Estimates for ideal, clean interfaces

ML-r2SCAN+rVV10 run on TiW(111) [bcc (111)] on SrPd5(10-10) finished: work of separation = 5.1 J/m2
ML-r2SCAN+rVV10 run on P-6m2 MoP(0001) on P-4m2 InGaSb2(100) [zincblende (110)] (remark: this method failed a lab check: work of separation) finished: work of separation = 2.75 J/m2
ML-r2SCAN+rVV10 run on R-3m NaErS2(10-11) on P-3m1 CaMg2N2(0001) finished: work of separation = 0.73 J/m2
ML-r2SCAN+rVV10 run on TaN(10-10) (P-62m) on Si(111) (remark: this method failed a lab check: work of separation) finished: work of separation = 3.18 J/m2
ML-r2SCAN+rVV10 run on AuSn4(010) on Ba2PbO4(001) (remark: this method failed a lab check: work of separation) finished: work of separation = 0.83 J/m2
ML-r2SCAN+rVV10 run on P-3m1 Ni2In3(10-10) on I4/mmm TiAl3(001) finished: work of separation = 3.1 J/m2
ML-r2SCAN+rVV10 run on TiRu(100) on AlInAs2(100) [zincblende (110)] (remark: this method failed a lab check: work of separation) finished: work of separation = 3.32 J/m2
ML-r2SCAN+rVV10 run on Cu2ZnSiTe4(110) on KLaS2(10-14) finished: work of separation = 0.52 J/m2
ML-r2SCAN+rVV10 run on MgPd(110) on Cu3TaSe4(110) (remark: this method failed a lab check: work of separation) finished: work of separation = 1.14 J/m2
ML-r2SCAN+rVV10 run on TiN(001)/Bi2O3(010) (bismite type) stack (remark: this method failed a lab check: a work of adhesion's change between two substrates) finished: work of separation = 0.85 J/m2
ML-r2SCAN+rVV10 run on P4/mmm BaNb4O6(001) on P-43m Cu3TaSe4(100) (remark: this method failed a lab check: work of separation) finished: work of separation = 1.24 J/m2
ML-r2SCAN+rVV10 run on PbZrO3(001) on Pb2OClF(010) finished: work of separation = 0.64 J/m2
ML-r2SCAN+rVV10 run on Pnma Ni2Si(101) on I-42d AgInS2(110) (remark: this method failed a lab check: work of separation) finished: work of separation = 1.71 J/m2
ML-r2SCAN+rVV10 run on ThIr5(0001) on CuSe2(101) finished: work of separation = 2.99 J/m2
ML-r2SCAN+rVV10 run on Pm-3m ThRh3(100) on P42/mnm RuO2(100) finished: work of separation = 3.28 J/m2
ML-r2SCAN+rVV10 run on Au(001)/Mo2N(001) (anti-anatase type) stack (remark: this method has passed no lab check, and failed one on pairs that react) finished: work of separation = 2.74 J/m2
ML-r2SCAN+rVV10 run on Ag3Sn(021) on LiPd(10-11) finished: work of separation = 2.12 J/m2
ML-r2SCAN+rVV10 run on Cmcm HfSi2(010) on P21/m MoTe2(001) finished: work of separation = 1.36 J/m2
ML-r2SCAN+rVV10 run on Pbcn FeAl3Si2(001) on P63/mmc Be(0001) finished: work of separation = 2.19 J/m2
ML-r2SCAN+rVV10 run on P-4m2 HgCdTe2(112) [zincblende (110)] on R-3m RbNdSe2(10-14) finished: work of separation = 0.37 J/m2
ML-r2SCAN+rVV10 run on Tc(10-10) on MgPd(111) finished: work of separation = 3.31 J/m2
ML-r2SCAN+rVV10 run on CuAu(101)/Mg-terminated KMgF3(001) (cubic perovskite type) stack (remark: this method failed a lab check: a work of adhesion's change between two substrates) finished: work of separation = 0.53 J/m2
ML-r2SCAN+rVV10 run on LaBi(100) on MoP2(010) finished: work of separation = 1.23 J/m2
ML-r2SCAN+rVV10 run on Im-3m Li(110) on Fm-3m Ca(111) finished: work of separation = 1.03 J/m2